| Compound | Symmetry | Case | Method | Remark | Result |
|---|---|---|---|---|---|
| cesium potassium platinum selenide (CsK₃Pt₂Se₄) | Fddd, No. 70 | - | ML-r2SCAN+rVV10 | - | mean electron effective mass 1.23 electron masses |
| Fm-3m SrSe(100) on Fm-3m AgBr(100) | - | - | ML-r2SCAN+rVV10 with HSE06 band edges | - | valence offset (film less substrate) -0.02 eV |
| CsTmCdTe3 | Imm2 | Mg on Tm's site, in the growth that favours it most | ML-r2SCAN+rVV10 with HSE06 band edges | further charges may be stable | formation energy with Fermi level in mid gap -0.06 eV |
| titanium silicide (TiSi₂) | I4/mmm, No. 139 | interstitial silicon diffusion, path: the easiest | ML-r2SCAN on a learned potential's paths | - | migration barrier 0.25 eV |